# Predictions of a model fitted to DFT

Q: What does ML-r2SCAN+rVV10 with HSE06 band edges give for ScAlN2(110) [wurtzite (10-10)] contacted by α-W(110) (remark: this method failed a lab check)?
A: The barrier height ΦBn is 1.58 eV.

Task: estimate the ML-r²SCAN result for NaDyS2 in R-3m (temperature: 300).
Answer: isotope-pure κph at T = 300 K, averaged over directions (BTE, r2SCAN) 4.2 W m⁻¹ K⁻¹

Task: estimate the ML-r²SCAN result for the (101) facet of Sc6Pd in Cmcm.
Answer: vacuum work function 3.40 eV

Task: estimate the ML-r²SCAN result for the (110) facet of Mg2AgIn in P4/mmm.
Answer: specific surface energy 0.67 J/m2

Q: What does ML-HSE give for K3Y3Sb4 in I-43d?
A: The predicted energy gap is 1.30 eV.

Task: estimate the ML-r2SCAN with HSE06 band edges result for interstitial N in C2H6N6 in P21/c (remark: further charges may be stable).
Answer: acceptor ionization energy (0/-) 2.84 eV

Task: estimate the ML-r2SCAN+U result for Sr3Ti8AlCr3O24 in P1.
Answer: formation energy from the elements -3.16 eV/atom

Task: estimate the ML-HSE06 with spin–orbit coupling result for the interface of In0.5625Ga0.4375P with In0.875Al0.0625Ga0.0625As, pseudomorphic on InAs0.8Sb0.2(001) (remark: this method failed a lab check).
Answer: conduction-band offset (second layer minus the first layer) -0.36 eV

Task: estimate the ML model of the study of adsorption in HSE06 (starting from r2SCAN's structures) result for the (10-14) surface of Y2Se3 in R-3c.
Answer: HSE06 adsorption energy of OH 0.51 eV

Q: What does an ML model of a dielectric-dependent hybrid with spin–orbit coupling give for La0.5Bi0.5InO3/CaZrO3 on SrHf0.5Sn0.5O3(001) (remark: this method failed a lab check)?
A: The conduction-band offset (second layer minus the first layer) is 1.02 eV.

Q: What does ML-r2SCAN with HSE06's shift give for melt-quenched amorphous silicon lanthanum oxynitride (La/(Si+La) = 0.29, N/(N+O) = 0.62) (remark: a learned potential made the glass; this method failed a lab check)?
A: The predicted optical gap E_opt from Tauc extrapolation is 4.24 eV.

Task: estimate the ML-r2SCAN+rVV10 result for melt-quenched amorphous hafnium silicon oxynitride (Si/(Hf+Si) = 0.27, N/(N+O) = 0.2) (remark: a learned potential made the glass).
Answer: density (d) 7.86 g cm⁻³